PdScZn(010) slab (Cmcm, #63) by ML-r2SCAN+rVV10 → surface energy 1.67 J/m²
O<sub>3</sub>Ti<sub>2</sub>Zr<sub>4</sub>(0001) slab (R-3m, #166) by ML-r2SCAN → surface energy 1.68 J/m²
Ni5Ir2Al5Si3 (R3m), (11-20) surface by ML-PBEsol → surface energy 1.75 J/m²
KLaO<sub>4</sub>V(001) slab (P4/nmm, #129) by ML-r2SCAN → surface energy 0.19 J/m²
Cr<sub>6</sub>In<sub>2</sub>N(111) slab (Fm-3m, #225) by ML-r2SCAN → surface energy 1.43 J/m²
C<sub>2</sub>ZnZr<sub>3</sub>(10-11) slab (P6<sub>3</sub>/mmc, #194) by ML-r2SCAN → surface energy 1.86 J/m²
ZnV7O16 (Pm), (11-2) surface by ML-r2SCAN → surface energy 0.58 J/m²
Hg<sub>5</sub>S<sub>4</sub>Te(11-20) slab (R3m, #160) by ML-r2SCAN+rVV10 → surface energy 0.28 J/m²
Ba<sub>4</sub>InPd<sub>3</sub>(001) slab (Pm, #6) by ML-r2SCAN → surface energy 0.38 J/m²
Zr4Ru7Sb6 (Im-3m), (100) surface by ML-r2SCAN → surface energy 1.64 J/m²
Au<sub>2</sub>Hf<sub>2</sub>In(110) slab (P4/mbm, #127) by ML-r2SCAN → surface energy 1.56 J/m²
Fe<sub>4</sub>Hf<sub>8</sub>Os<sub>3</sub>Ru(01-18) slab (R3, #146) by ML-PBEsol → surface energy 2.72 J/m²
Ti3GeO8 (Amm2), (001) surface by ML-r2SCAN → surface energy 0.91 J/m²
GaN<sub>2</sub>Y<sub>3</sub>(20-21) slab (P6<sub>3</sub>/mmc, #194) by ML-LDA → surface energy 1.35 J/m²
Li<sub>4</sub>O<sub>7</sub>V<sub>2</sub>(103) slab (P2<sub>1</sub>2<sub>1</sub>2<sub>1</sub>, #19) by ML-r2SCAN → surface energy 0.55 J/m²
orthorhombic lanthanum lutetium oxide(100) slab by ML-r2SCAN → surface energy 1.22 J/m²